Surrogate-model predictions for materials that may not exist (not calculations).

ML-HSE06 on a learned potential's paths run on Zn2TiO4 (zinc titanium oxide) (#91), migration of the Zn vacancy, ion charge: 2, path: the easiest finished: migration barrier = 0.2 eV
ML-DFT-r2SCAN run on CaAg2 intermetallic (#74) finished: mean linear thermal expansion at 300 K = 18 ppm/K
an ML model of a dielectric-dependent hybrid+SOC run on Ba0.5Ca0.5Hf0.25Sn0.75O3/KTaO3, pseudomorphic on KNbO3(001) (remark: this method failed a lab check) finished: hole barrier from the first layer into the second = -0.4 eV
ML-DFT-r2SCAN run on LaAl intermetallic (#63) finished: predicted band gap = 0.0 eV
ML-r2SCAN+rVV10 run on CsErTe2 (P63/mmc) finished: mean lattice thermal conductivity with one isotope of each element at 300 K by the Boltzmann equation in r2SCAN = 2.2 W/(m K)
ML-r2SCAN+rVV10 run on BaPSn (P213), (100) surface finished: surface energy = 0.5 J/m²
ML-r2SCAN+rVV10 with HSE06 band edges run on monolayer ZrNCl on Fe(110) (remark: this method failed a lab check) finished: electron barrier = 0.1 eV
ML-DD-r2SCANH with spin-orbit coupling run on Cd2LaAlGe2N6 (P1) finished: predicted band gap = 3.1 eV
ML-DFT-r2SCAN run on Ba3Be2O5 (barium beryllium oxide) (#14) finished: mean linear thermal expansion at 300 K = 13 ppm/K
ML-r2SCAN+rVV10 run on Ga2OSe2 (I41md) (remark: without LO-TO splitting) finished: top optical phonon = 676 cm⁻¹
ML-r2SCAN with HSE06 band edges run on CoGa3/AlN(10-10) interface (remark: this method failed a lab check) finished: electron barrier = 2.7 eV
ML-DFT-r2SCAN run on MgPdIn (Pnma) finished: shear modulus = 26 GPa